Task: estimate the ML-DFT-r2SCAN result for amorphous Ta49Ti32La19 oxide (remark: a learned potential made the glass).
Answer: predicted band gap E_g including band-tail states 3.3 eV